Within ML-r²SCAN+rVV10, BaCa3Sn4Se8 [P4122] is found to have a distance to the next valence band of 0.120 eV. Within ML-r²SCAN+rVV10, C4H8Al2O2Se [P-1] is found to have a distance to the next valence band of 0.087 eV. Within ML-r²SCAN+rVV10, LiNH3At [P21] is found to have a distance to the next valence band of 0.085 eV. Within ML-r²SCAN+rVV10, BaBi2O4 [P-1] is found to have a distance to the next valence band of 0.028 eV. Within ML-r²SCAN+rVV10, BaGe7P12 [R-3] is found to have a distance to the next valence band of 0.287 eV. Within ML-r²SCAN+rVV10, S5Cl2O18 [C2/c] is found to have a distance to the next valence band of 0.001 eV. Within ML-r²SCAN+rVV10, ErNaCs2I6 [Fm-3m] is found to have a distance to the next valence band of 0.000 eV. Within ML-DFT (r2SCAN), BaNa4As2 [R-3m] is found to have a distance to the next valence band of 0.003 eV.